Estimates for ideal, clean interfaces

aluminum(111)/tellurium dioxide (101) / estimated r2SCAN+rVV10 (remark: this method failed a lab check: a work of adhesion's change between two substrates) / work of interfacial separation per unit area: 2.55 J m⁻²
cobalt(100) [Fm-3m] grown on actinium(111) [Fm-3m] / estimated r2SCAN+rVV10 / interface separation energy: 2.92 J m⁻²
palladium ditelluride (0001) [P-3m1] grown on indium bismuthide (102) [P4/nmm] / estimated r2SCAN+rVV10 / interface separation energy: 0.54 J m⁻²
diplatinum silicide (101) [I4/mmm] grown on RbNdO2(10-14) [R-3m] / estimated r2SCAN+rVV10 (remark: this method failed a lab check: work of separation) / interface separation energy: 1.08 J m⁻²